Formula & Space group & Case & Functional & Surface energy [J/m²] \\
\hline
orthorhombic BaSrGa$_{2}$Se$_{5}$ & Pbca & (010)-oriented surface & ML-DFT (r2SCAN) & 0.45 \\
orthorhombic Y$_{9}$FeAg$_{8}$ & Fmm2 & (100)-oriented surface & ML-DFT (r2SCAN) & 1.06 \\
hexagonal SrGa$_{12}$O$_{19}$ & P6$_{3}$mc & (11$\bar{2}$2)-oriented surface & ML-DFT (r2SCAN) & 1.61 \\
Y3In4Pb & Cmcm & (101) surface & ML-DFT (r2SCAN) & 0.84 \\
monoclinic Rb$_{2}$Si$_{2}$Se$_{5}$ & C2/c & (010)-oriented surface & ML-r²SCAN+rVV10 & 0.21 \\
tetragonal LiScTe$_{2}$ & I4/mcm & (100)-oriented surface & ML-DFT (r2SCAN) & 0.30 \\
trigonal Mn$_{2}$SnO$_{6}$ & P$\bar{3}$1m & (10$\bar{1}$0)-oriented surface & ML-r²SCAN+U & 1.68 \\
monoclinic As$_{2}$SeS$_{2}$ & P2$_{1}$/c & (10$\bar{2}$)-oriented surface & ML-DFT (r2SCAN) & 0.16 \\
Ti3SnO & Cm & (100) surface & ML-DFT (r2SCAN) & 1.37 \\
hexagonal Ba$_{3}$C & P6$_{3}$/mcm & (10$\bar{1}$0)-oriented surface & ML-r²SCAN+rVV10 & 0.28 \\
orthorhombic Hf$_{2}$RuAl$_{3}$ & Ama2 & (031)-oriented surface & ML-DFT (r2SCAN) & 2.07 \\
cubic K$_{2}$GeF$_{6}$ & Fm$\bar{3}$m & (100)-oriented surface & ML-DFT (r2SCAN) & 0.19 \\
tetragonal SbAlTe$_{2}$ & I4/mcm & (100)-oriented surface & ML-r²SCAN+rVV10 & 0.25 \\
orthorhombic CaCu$_{3}$Ga$_{2}$ & Imma & (211)-oriented surface & ML-DFT (r2SCAN) & 1.16 \\
monoclinic Sr$_{3}$Ca$_{2}$YAlHf$_{5}$O$_{18}$ & P2$_{1}$ & (100)-oriented surface & ML-DFT (r2SCAN) & 1.36 \\
tetragonal Al$_{3}$GeP$_{2}$ & I$\bar{4}$m2 & (101)-oriented surface & ML-DFT-PBEsol & 0.91 \\